| crystal | space group | case | theory | surface energy γ [J/m²] |
|---|---|---|---|---|
| TaCrS4 | P-6m2 | (11-22) surface | ML-r2SCAN+D4 | 0.70 |